{"compound": "LiNiSbO4 (110)", "space_group": "Imma, no. 74", "method": "ML-DFT-r2SCAN", "surface energy σ [J m⁻²]": 1.1}
{"compound": "La4MnCdS8", "space_group": "C2/m, no. 12", "method": "ML-r2SCAN and HSE06", "high-frequency dielectric constant": 6.4}
{"compound": "BaSn2As2 (010)", "space_group": "Pnma, no. 62", "method": "ML-DFT-PBEsol", "surface energy σ [J m⁻²]": 0.5}
{"compound": "amorphous Ga-doped TiO2 (24 cation % Ga)", "method": "ML-DFT-r2SCAN", "remark": "a learned potential made the glass", "total dielectric constant (electronic + ionic)": 25}
{"compound": "Ca2HfMoO6", "space_group": "P2_1/c, no. 14", "method": "ML-r2SCAN+U", "shear elastic modulus [GPa]": 87}
{"compound": "Pb2Ga2S5", "space_group": "C222_1, no. 20", "method": "ML-r2SCAN+rVV10", "effective mass of electrons [m₀]": 0.6}
{"compound": "Be26GeS27", "space_group": "F-43m, no. 216", "system": "Be on the S site (Be_S), growth conditions most conducive to defect formation", "method": "ML-r2SCAN with HSE06 band edges", "remark": "further charges may be stable", "defect formation energy at mid-gap [eV]": 4.1}
{"compound": "amorphous Pb55Al26Zr19 oxide", "method": "ML-r2SCAN+rVV10", "remark": "a learned potential made the glass", "Young's modulus of elasticity [GPa]": 50}
{"compound": "YRh", "space_group": "Pm-3m", "system": "Rh migration by the vacancy mechanism, path: the easiest", "method": "ML-r2SCAN on a learned potential's paths", "migration energy barrier [eV]": 1.9}
{"compound": "Zr6Ge3O2", "space_group": "C2/m, no. 12", "system": "O_i migration, path: the easiest", "method": "ML-r2SCAN on a learned potential's paths", "migration energy barrier [eV]": 1.5}
{"compound": "rhombohedral KErS2(10-14)/hexagonal chromium disilicide (10-10) interface", "method": "ML-r2SCAN+rVV10 with HSE06 band edges", "remark": "4f levels left out", "valence band offset ΔE_v (positive if lower in CrSi2) [eV]": -2.0}
{"compound": "sodium antimonate/Ca0.5Pb0.5Hf0.25Ge0.75O3 heterojunction on SrTiO3(001)", "method": "an ML model of a dielectric-dependent hybrid with spin–orbit coupling", "remark": "this method failed a lab check", "valence band offset ΔE_v (positive if lower in Ca0.5Pb0.5Hf0.25Ge0.75O3) [eV]": -1.9}
{"compound": "BaSrAl6", "space_group": "P6_3/mmc, no. 194", "method": "ML-DFT-r2SCAN", "shear elastic modulus [GPa]": 31}
{"compound": "Ca2Tc3O8", "space_group": "P6_3, no. 173", "method": "ML-DFT-r2SCAN", "static ε_r": 14}
{"compound": "K3SbSe4", "space_group": "Cmc2_1, no. 36", "method": "ML-r2SCAN and r2SCAN+rVV10", "static ε_r": 8}
{"compound": "Re3Pt (10-13)", "space_group": "P6_3/mmc, no. 194", "method": "ML-DFT-r2SCAN", "surface energy σ [J m⁻²]": 3.3}
{"compound": "a-SiO2–Ca3Hf interface", "method": "ML-DFT-r2SCAN", "remark": "a learned potential made the glass", "work per unit area to separate the interface without relaxation [J m⁻²]": 3.2}
{"compound": "a-Ta-Bi-Ti-O (cation ratio Ta:Bi:Ti = 47:46:7)", "method": "ML-r2SCAN+rVV10", "remark": "a learned potential made the glass", "formation energy E_f [eV per atom]": -2.4}
{"compound": "KLiCaO2", "space_group": "C2/m, no. 12", "method": "ML-r2SCAN+rVV10", "effective mass of electrons [m₀]": 0.5}
{"compound": "Na3Sc12Al5Te2O2 (0001)", "space_group": "P3m1, no. 156", "method": "ML-DFT-r2SCAN", "surface energy σ [J m⁻²]": 0.2}
{"compound": "orthorhombic zirconium disilicide (010)/orthorhombic Cu2MgSiSe4(010)", "method": "ML-r2SCAN+rVV10 with HSE06 band edges", "remark": "this method failed a lab check", "Schottky barrier to the conduction band [eV]": 0.8}
{"compound": "Al0.125Ga0.875As0.875P0.125/Zn0.8125Cd0.1875S0.5625Se0.4375 heterojunction on GaAs(001)", "method": "ML-HSE06 with spin–orbit coupling", "remark": "this method failed a lab check", "conduction band offset ΔE_c (positive if lower in Al0.125Ga0.875As0.875P0.125) [eV]": -0.2}
{"compound": "O-terminated diamond(110) covered by YIr2", "method": "ML-r2SCAN with HSE06 band edges", "remark": "this method failed a lab check", "Schottky barrier to the conduction band [eV]": 3.7}
{"compound": "MnFe2Ni2As3Ru4", "space_group": "R-3m", "method": "ML-r2SCAN+rVV10", "ΔH_f [eV per atom]": -0.1}
{"compound": "a-Si36.9Mg1.5O33.8N27.7", "method": "ML-r2SCAN with HSE06's shift", "remark": "a learned potential made the glass; this method failed a lab check", "estimated Tauc-plot optical bandgap [eV]": 5.2}
{"compound": "PbHf0.75Ti0.25O3/LaAl0.5In0.5O3 heterojunction on SrTiO3(001)", "method": "an ML model of a dielectric-dependent hybrid with spin–orbit coupling", "remark": "this method failed a lab check", "conduction band offset ΔE_c (positive if lower in PbHf0.75Ti0.25O3) [eV]": 2.2}
{"compound": "amorphous tellurium-selenium (49 at.% Te and 51 at.% Se)", "method": "ML-r2SCAN with HSE06's shift", "remark": "a learned potential made the glass; this method failed a lab check", "estimated Tauc-plot optical bandgap [eV]": 0.7}
{"compound": "HgBe2Te3", "space_group": "Cc", "system": "at 300 K", "method": "ML-r2SCAN+rVV10", "monoisotopic lattice thermal conductivity [W m-1 K-1]": 3.0}
{"compound": "F-terminated diamond(110) covered by niobium trialuminide", "method": "ML-DFT-r2SCAN", "interface energy [J m⁻²]": -3.4}
{"compound": "cubic gallium nitride (110)/cubic MgSe2(110) interface", "method": "ML-r2SCAN+rVV10 with HSE06 band edges", "valence band offset ΔE_v (positive if lower in MgSe2) [eV]": -0.9}
{"compound": "Sr2PH (11-3)", "space_group": "P2_1/c, no. 14", "method": "ML-DFT-r2SCAN", "surface energy σ [J m⁻²]": 0.6}
{"compound": "CaSi4C4", "space_group": "R-3m, no. 166", "system": "Si vacancy (V_Si)", "method": "ML-DFT-HSE06", "remark": "further charges may be stable", "(0/-1) thermodynamic transition level above the valence band edge [eV]": 0.7}